* amorphous As84Sc9Ti4Ta3 oxynitride with 37% N: ML-r²SCAN (remark: a learned potential made the glass) form. energy -1.45 eV atom⁻¹
* amorphous Ga0.25Si0.06Se0.69: ML-r2SCAN+D3 (remark: a learned potential made the glass) form. energy -0.40 eV atom⁻¹
* amorphous Sr47Si47Ta6 oxynitride with 25% N: ML-r²SCAN (remark: a learned potential made the glass) form. energy -2.65 eV atom⁻¹
* amorphous Ge0.19Si0.17As0.15Te0.36Se0.13: ML-r2SCAN+D3 (remark: a learned potential made the glass) form. energy 0.00 eV atom⁻¹
* amorphous Ge0.13As0.04S0.83: ML-r2SCAN+D3 (remark: a learned potential made the glass) form. energy -0.08 eV atom⁻¹
* amorphous Sb0.47Te0.53: ML-r2SCAN+D3 (remark: a learned potential made the glass) form. energy 0.03 eV atom⁻¹
* amorphous silicon tantalum oxynitride (Ta/(Si+Ta) = 0.43, N/(N+O) = 0.13): ML-r²SCAN (remark: a learned potential made the glass) form. energy -2.63 eV atom⁻¹
* amorphous As56Y30La14 oxynitride with 8% N: ML-r²SCAN (remark: a learned potential made the glass) form. energy -2.62 eV atom⁻¹
* amorphous Ge0.33Si0.17As0.07Te0.14S0.29: ML-r2SCAN+D3 (remark: a learned potential made the glass) form. energy -0.13 eV atom⁻¹
* amorphous Y0.45Si0.29Sc0.26O1.645: ML-r²SCAN (remark: a learned potential made the glass) form. energy -3.47 eV atom⁻¹
* amorphous Si27Ga34Te39: ML-r2SCAN+D3 (remark: a learned potential made the glass) form. energy -0.16 eV atom⁻¹
* amorphous Si0.2As0.39Te0.18Se0.23: ML-r2SCAN+D3 (remark: a learned potential made the glass) form. energy -0.04 eV atom⁻¹
* amorphous Si59Ta28Al13 oxynitride with 12% N: ML-r²SCAN (remark: a learned potential made the glass) form. energy -2.66 eV atom⁻¹
* amorphous silicon scandium tantalum oxynitride (Sc/(Si+Sc+Ta) = 0.27, Ta/(Si+Sc+Ta) = 0.13, N/(N+O) = 0.34): ML-r²SCAN (remark: a learned potential made the glass) form. energy -2.41 eV atom⁻¹
* amorphous La37Al32As31 oxide: ML-r²SCAN (remark: a learned potential made the glass) form. energy -3.01 eV atom⁻¹
* amorphous Ge0.37Te0.14Se0.49: ML-r2SCAN+D3 (remark: a learned potential made the glass) form. energy -0.12 eV atom⁻¹
* amorphous Al0.49Mg0.3Si0.21O1.455: ML-r²SCAN (remark: a learned potential made the glass) form. energy -3.02 eV atom⁻¹
* amorphous strontium germanium lanthanum oxynitride (Ge/(Sr+Ge+La) = 0.35, La/(Sr+Ge+La) = 0.13, N/(N+O) = 0.14): ML-r²SCAN (remark: a learned potential made the glass) form. energy -2.59 eV atom⁻¹
* amorphous As74Y13Ta13 oxynitride with 35% N: ML-r²SCAN (remark: a learned potential made the glass) form. energy -1.66 eV atom⁻¹
* amorphous Si0.38Te0.13S0.49: ML-r2SCAN+D3 (remark: a learned potential made the glass) form. energy -0.45 eV atom⁻¹
* amorphous silicon tantalum titanium oxynitride (Ta/(Si+Ta+Ti) = 0.29, Ti/(Si+Ta+Ti) = 0.16, N/(N+O) = 0.13): ML-r²SCAN (remark: a learned potential made the glass) form. energy -2.66 eV atom⁻¹
* amorphous Si40Ta31Sr22Ti7 oxide: ML-r²SCAN (remark: a learned potential made the glass) form. energy -3.06 eV atom⁻¹
* amorphous aluminum silicon strontium oxynitride (Si/(Al+Si+Sr) = 0.38, Sr/(Al+Si+Sr) = 0.17, N/(N+O) = 0.09): ML-r²SCAN (remark: a learned potential made the glass) form. energy -2.92 eV atom⁻¹
* amorphous Sb7S6Ga87: ML-r2SCAN+D3 (remark: a learned potential made the glass) form. energy -0.45 eV atom⁻¹
* amorphous Si60Al30Y10 oxide: ML-r²SCAN (remark: a learned potential made the glass) form. energy -3.05 eV atom⁻¹
* amorphous Ge0.14Sb0.22Se0.64: ML-r2SCAN+D3 (remark: a learned potential made the glass) form. energy -0.19 eV atom⁻¹
* amorphous Sr60Si33Ta7 oxynitride with 15% N: ML-r²SCAN (remark: a learned potential made the glass) form. energy -2.88 eV atom⁻¹
* amorphous silicon yttrium titanium oxynitride (Y/(Si+Y+Ti) = 0.4, Ti/(Si+Y+Ti) = 0.08, N/(N+O) = 0.35): ML-r²SCAN (remark: a learned potential made the glass) form. energy -2.60 eV atom⁻¹
* amorphous Si0.61Al0.27Sr0.12O1.745: ML-r²SCAN (remark: a learned potential made the glass) form. energy -3.04 eV atom⁻¹
* amorphous Sb83Al9Sc8 oxynitride with 27% N: ML-r²SCAN (remark: a learned potential made the glass) form. energy -1.47 eV atom⁻¹
* amorphous tantalum silicon aluminum titanium oxynitride (Si/(Ta+Si+Al+Ti) = 0.28, Al/(Ta+Si+Al+Ti) = 0.21, Ti/(Ta+Si+Al+Ti) = 0.05, N/(N+O) = 0.23): ML-r²SCAN (remark: a learned potential made the glass) form. energy -2.47 eV atom⁻¹
* amorphous Ga0.35As0.19Se0.46: ML-r2SCAN+D3 (remark: a learned potential made the glass) form. energy -0.46 eV atom⁻¹